Machine-learning estimates, not calculations

crystal; space group; case; method; result
monoclinic HfO₂; P2₁/c; nearest-neighbor Al_Hf–Re_Hf pair; surrogate hybrid DFT (HSE06); binding energy (positive if they attract) (between neutral defects) 3.22 eV
4H-SiC; -; Wᵢ migration, charge state +3; surrogate DFT (r2SCAN); migration barrier 2.35 eV